Machine-learning estimates, not calculations

ML-estimated HSE06 run on bixbyite In2O3, N on O's site next to Ta on In's site finished: binding energy (positive if they attract) (N_O(+4) + Ta_In(+2) → N_O–Ta_In(+6)) = -2.36 eV
ML-HSE06 run on 4H-SiC, nearest-neighbor pair of an extra, interstitial sodium atom and a V_C vacancy (remark: shallow levels aren't counted) finished: E_C − ε(+3/+2) = 2.29 eV
surrogate HSE06 run on β-Ga2O3, Mo on Ga's site next to Sn on Ga's site finished: association energy for Mo_Ga(+1) + Sn_Ga(+1) → Mo_Ga–Sn_Ga(+2) = -0.37 eV
ML-HSE06 run on monoclinic HfO2 (P21/c), Ba_Hf-N_i complex finished: fixed-charge binding energy for Ba_Hf(-1) + N_i(+2) → Ba_Hf–N_i(+1) = 1.99 eV
ML-estimated HSE06 run on diamond cubic Si (Fd-3m), Ag at a Si site paired with an extra, interstitial N atom finished: neutral complex dissociation energy = 1.45 eV
ML-estimated HSE06 run on hexagonal GaN, C_i-Na_i pair (remark: shallow levels aren't counted) finished: transition level above valence band (+1/0) = 2.35 eV
ML-predicted HSE06 run on α-Al2O3 (R-3c), complex of substitutional Fe on the Al sublattice and substitutional Hf on the Al sublattice finished: binding energy for all-neutral constituents = 3.53 eV
ML-estimated HSE06 run on HfZrO4 (Pc), single In atom replacing Zr and the Be-on-Hf substitution side by side, an ordered alloy finished: binding energy (positive if they attract) (Be_Hf(+1) + In_Zr(0) → Be_Hf–In_Zr(+1)) = 1.17 eV